amorphous As₀.₃₅Te₀.₄₁S₀.₂₄ by ML-r2SCAN+rVV10 (remark: a learned potential made the glass) -> mass density 4.68 g/cc
amorphous silicon boron oxynitride (B/(Si+B) = 0.3, N/(N+O) = 0.15) by ML-r2SCAN+rVV10 (remark: a learned potential made the glass) -> mass density 2.18 g/cc
amorphous Ge₀.₄₇Te₀.₂₉Se₀.₁₃S₀.₁₁ by ML-r2SCAN+rVV10 (remark: a learned potential made the glass) -> mass density 4.97 g/cc
amorphous Zr₀.₂₇Zn₀.₂₆Y₀.₂₄Ti₀.₂₃O₁.₆₂ by ML-r2SCAN+rVV10 (remark: a learned potential made the glass) -> mass density 5.12 g/cc
amorphous Zr56La34Al10 oxide by ML-r2SCAN+rVV10 (remark: a learned potential made the glass) -> mass density 5.58 g/cc
amorphous Sn₀.₁₉Sb₀.₀₄Te₀.₇₇ by ML-r2SCAN+rVV10 (remark: a learned potential made the glass) -> mass density 5.96 g/cc
amorphous Ni₀.₅₂W₀.₁₉B₀.₂₂P₀.₀₇ by ML-DFT-r2SCAN (remark: a learned potential made the glass) -> mass density 10.91 g/cc
amorphous As₀.₁₄Sb₀.₀₉Se₀.₇₇ by ML-r2SCAN+rVV10 (remark: a learned potential made the glass) -> mass density 4.53 g/cc
amorphous Zr70P30 by ML-DFT-r2SCAN (remark: a learned potential made the glass) -> mass density 6.09 g/cc
amorphous Y₀.₇₂Si₀.₁₄Zr₀.₁₄O₁.₆₄ by ML-r2SCAN+rVV10 (remark: a learned potential made the glass) -> mass density 4.91 g/cc
amorphous Hf73Pd27 oxynitride with 30% N by ML-r2SCAN+rVV10 (remark: a learned potential made the glass) -> mass density 9.13 g/cc
amorphous Zn₀.₅₂Si₀.₂₁In₀.₁₉Bi₀.₀₈O₁.₃₄₅ by ML-r2SCAN+rVV10 (remark: a learned potential made the glass) -> mass density 5.49 g/cc
amorphous silicon zirconium oxynitride (Zr/(Si+Zr) = 0.16, N/(N+O) = 0.41) by ML-r2SCAN+rVV10 (remark: a learned potential made the glass) -> mass density 3.13 g/cc
amorphous Zn74Te20Al6 oxide by ML-r2SCAN+rVV10 (remark: a learned potential made the glass) -> mass density 5.46 g/cc
amorphous Sb49Se34Te17 by ML-r2SCAN+rVV10 (remark: a learned potential made the glass) -> mass density 5.60 g/cc
amorphous Bi74Hf26 oxynitride with 75% N by ML-r2SCAN+rVV10 (remark: a learned potential made the glass) -> mass density 8.66 g/cc
amorphous Si₀.₉₆Hf₀.₀₄O₂ by ML-r2SCAN+rVV10 (remark: a learned potential made the glass) -> mass density 2.43 g/cc
amorphous Te₀.₆₂Hf₀.₃Si₀.₀₈O₂ by ML-r2SCAN+rVV10 (remark: a learned potential made the glass) -> mass density 6.09 g/cc
amorphous Ga65In15Zn11Si9 oxide by ML-r2SCAN+rVV10 (remark: a learned potential made the glass) -> mass density 5.23 g/cc
amorphous Zr₀.₅₄Ni₀.₃₅P₀.₁₁ by ML-DFT-r2SCAN (remark: a learned potential made the glass) -> mass density 7.04 g/cc
amorphous scandium titanium boron oxynitride (Ti/(Sc+Ti+B) = 0.31, B/(Sc+Ti+B) = 0.27, N/(N+O) = 0.49) by ML-r2SCAN+rVV10 (remark: a learned potential made the glass) -> mass density 3.57 g/cc
amorphous Si₀.₈₁B₀.₁₄Ti₀.₀₅O₁.₉₃ by ML-r2SCAN+rVV10 (remark: a learned potential made the glass) -> mass density 2.19 g/cc
amorphous B₀.₅₆Al₀.₄₄O₁.₅ by ML-r2SCAN+rVV10 (remark: a learned potential made the glass) -> mass density 2.41 g/cc
amorphous Mo72Fe14B14 by ML-DFT-r2SCAN (remark: a learned potential made the glass) -> mass density 9.28 g/cc
amorphous Ge₀.₀₈Sb₀.₁₉Te₀.₂₇Se₀.₄₆ by ML-r2SCAN+rVV10 (remark: a learned potential made the glass) -> mass density 5.13 g/cc
amorphous Ir58Si31Ca7Zr4 oxynitride with 48% N by ML-r2SCAN+rVV10 (remark: a learned potential made the glass) -> mass density 7.39 g/cc
non-crystalline Zn-Si-O (cation ratio Zn:Si = 87:13) by ML-r2SCAN+rVV10 (remark: a learned potential made the glass) -> mass density 5.02 g/cc
amorphous Ge₀.₀₅Te₀.₆S₀.₃₅ by ML-r2SCAN+rVV10 (remark: a learned potential made the glass) -> mass density 4.71 g/cc
amorphous Ga₀.₁₄Se₀.₈₆ by ML-r2SCAN+rVV10 (remark: a learned potential made the glass) -> mass density 4.37 g/cc
amorphous Fe₀.₃₆Ge₀.₀₅Se₀.₅₉ by ML-r2SCAN+rVV10 (remark: a learned potential made the glass) -> mass density 5.05 g/cc
amorphous Hf48B38C14 oxide by ML-r2SCAN+rVV10 (remark: a learned potential made the glass) -> mass density 6.10 g/cc
amorphous lanthanum silicon oxynitride (Si/(La+Si) = 0.17, N/(N+O) = 0.27) by ML-r2SCAN+rVV10 (remark: a learned potential made the glass) -> mass density 5.88 g/cc